an Al1 O3 Sc1(110) slab (space group Imma) (from the bulk band edges) was studied in ML-r2SCAN, where its ionisation energy equals 6.67 eV.
Within ML-HSE06, a F6 Si1 Tl2(110) slab (space group Fm-3m) (from the bulk band edges) is found to have an ionisation energy of 8.40 eV.
a Ge1 In24 O72 Si23(2-1-12) slab (space group P312) (from the bulk band edges) was studied in ML-r²SCAN+U, where its ionisation energy equals 6.39 eV.
Within ML-HSE06, a Na3 Pd1 Rh3 S8(10-14) slab (space group R-3m) (from the bulk band edges) is found to have an ionisation energy of 5.62 eV.
an O5 Sb2(110) slab (space group Pmmn) (from the bulk band edges) was studied in ML-r2SCAN, where its ionisation energy equals 7.81 eV.
The (010) surface of Ac2Nb2V2O13 (space group Cm) (from the bulk band edges) was studied in ML-r2SCAN, where its ionisation energy equals 7.62 eV.
Within ML-r2SCAN, the (131) surface of BaRu(AsO4)2 (space group C2/m) (from the bulk band edges) is found to have an ionisation energy of 6.18 eV.
a chalcopyrite-type CuPN2(102) slab (from the bulk band edges) was studied in ML-HSE06, where its ionisation energy equals 6.25 eV.
Within ML-r2SCAN, a Mg1 O8 P2 Sr2(001) slab (space group C2/m) (from the bulk band edges) is found to have an ionisation energy of 6.52 eV.
Within ML-r2SCAN, a layered perovskite NaYTiO4(011) slab (space group Pbcm) (from the bulk band edges) is found to have an ionisation energy of 5.27 eV.
The (11-23) surface of Al3In9Te2O22 (space group R3) (from the bulk band edges) was studied in ML-HSE06, where its ionisation energy equals 6.34 eV.
Within ML-HSE06, a Br1 O1 Tm1(103) slab (space group P4/nmm) (from the bulk band edges) (remark: 4f levels left out) is found to have an ionisation energy of 7.33 eV.
Within ML-r2SCAN, an Ag3 As1 O4(010) slab (space group Pmn21) (from the bulk band edges) is found to have an ionisation energy of 6.02 eV.
an Ac1 La1 Na2 Se4(101) slab (space group P2/m) (from the bulk band edges) was studied in ML-HSE06, where its ionisation energy equals 5.48 eV.
a Br12 Cl21 K7 Mn12 Na1(102) slab (space group P21/m) (from the bulk band edges) was studied in ML-HSE06, where its ionisation energy equals 6.83 eV.
Within ML-HSE06, a Bi1 Fe1 Mo2 O9(110) slab (space group I-4) (from the bulk band edges) is found to have an ionisation energy of 8.94 eV.
Within ML-r²SCAN+rVV10, an As2 Ga1 K2 Rb1(110) slab (space group Ibam) (from the bulk band edges) is found to have an ionisation energy of 2.10 eV.
Within ML-HSE06, the (0001) surface of La2CdZrO6 (space group R-3) (from the bulk band edges) is found to have an ionisation energy of 5.48 eV.
Within ML-r²SCAN+rVV10, a Sc2 Se4 Sr1(001) slab (space group Pnma) (from the bulk band edges) is found to have an ionisation energy of 5.50 eV.
Within ML-HSE06, the (010) surface of MnGa2TeO8 (space group Cmmm) (from the bulk band edges) is found to have an ionisation energy of 8.84 eV.
The (02-21) surface of As (space group R-3) (from the bulk band edges) was studied in ML-HSE06, where its ionisation energy equals 5.20 eV.
a F1 O3 Sc1 Sr2(100) slab (space group I4mm) (from the bulk band edges) was studied in ML-HSE06, where its ionisation energy equals 4.87 eV.
The (001) surface of Zn3SbO6 (space group C2/m) (from the bulk band edges) was studied in ML-r2SCAN, where its ionisation energy equals 6.84 eV.
The (011) surface of Mg3(PSe4)2 (space group P21/c) (from the bulk band edges) was studied in ML-r2SCAN, where its ionisation energy equals 6.03 eV.
The (010) surface of NaOCl (space group P-1) (from the bulk band edges) was studied in ML-r2SCAN, where its ionisation energy equals 6.41 eV.
Within ML-r2SCAN, a C11H11CdNO5(01-2) slab (space group P-1) (from the bulk band edges) is found to have an ionisation energy of 6.43 eV.
a Cu8 Ga7 O16 Ta1(11-1) slab (space group P1) (from the bulk band edges) was studied in ML-r2SCAN, where its ionisation energy equals 5.18 eV.
Within ML-r2SCAN, a Li1 Na2 O4 V1(110) slab (space group P-1) (from the bulk band edges) is found to have an ionisation energy of 6.05 eV.
Within ML-r2SCAN, a Ge3 Mo1 O6(101) slab (space group C2221) (from the bulk band edges) is found to have an ionisation energy of 5.76 eV.
an O7 Sr2 V2(100) slab (space group P-1) (from the bulk band edges) was studied in ML-r2SCAN, where its ionisation energy equals 7.30 eV.
a Ga36 N35 Sb1(11-20) slab (space group P3m1) (from the bulk band edges) was studied in ML-r2SCAN, where its ionisation energy equals 5.11 eV.
a Ga5 La3 O12(110) slab (space group Ia-3d) (from the bulk band edges) was studied in ML-r2SCAN, where its ionisation energy equals 6.61 eV.